Surrogate-model predictions

film of hexagonal niobium nitride (10-11) on monoclinic hafnium triselenide (10-1) / surrogate r2SCAN+rVV10 (remark: this method failed a lab check: work of separation) / work of separation (WoS) 2.9 J/m^2
film of cubic SrPd₂ (111) on rhombohedral aluminum fluoride (0001) / surrogate r2SCAN+rVV10 (remark: this method failed a lab check: work of separation) / work of separation (WoS) 0.7 J/m^2
film of orthorhombic Fe₃Al₂Si₄ (010) on tetragonal diplatinum silicide (101) / surrogate r2SCAN+rVV10 / work of separation (WoS) 3 J/m^2
film of tetragonal yttrium tetraboride (001) on cubic HfRu (100) / surrogate r2SCAN+rVV10 / work of separation (WoS) 5.7 J/m^2
film of hexagonal magnesium (10-11) on trigonal gallium phosphate (10-10) / surrogate r2SCAN+rVV10 (remark: this method failed a lab check: work of separation) / work of separation (WoS) 1.6 J/m^2
film of tetragonal BST50 (100) [perovskite (110)] on orthorhombic lanthanum indate (100) / surrogate r2SCAN+rVV10 / work of separation (WoS) 2.5 J/m^2
Al(001) on ZrO2(111) (baddeleyite structure) / surrogate r2SCAN+rVV10 (remark: this method failed a lab check: a work of adhesion's change between two substrates) / interfacial cleavage energy 1.1 J/m^2
ZrO2-ended cubic perovskite-structured barium zirconate (001)–niobium (110) interface / surrogate r2SCAN+rVV10 (remark: this method failed a lab check: a work of adhesion's change between two substrates) / interfacial cleavage energy 1.7 J/m^2